Properties predicted by machine learning for possibly hypothetical materials

Crystal & Symmetry & Theory & Estimated band gap [eV] \\
\hline
Cs₂Ca₃Te₄Pt₉ & No. 14 & ML-hybrid DFT (HSE06) & 0.00 \\
Cd₄SiS₆ & No. 9 & ML-hybrid DFT (HSE06) & 2.57 \\
Ge₂MoO₆ & No. 14 & ML-hybrid DFT (HSE06) & 1.51 \\
Bi₃Ga₃Ta₃ScSr₂O₂₀ & No. 166 & ML-hybrid DFT (HSE06) & 4.27 \\
Ir3Rh4Ge & I4/mmm & ML-hybrid DFT (HSE06) & 0.00 \\
Li5MgAlRu4 & C2/m & ML-hybrid DFT (HSE06) & 0.00 \\
RuSiP₃O₁₁ & No. 167 & ML-hybrid DFT (HSE06) & 2.49 \\
Ga₂SnPdSr & No. 107 & ML-hybrid DFT (HSE06) & 0.00 \\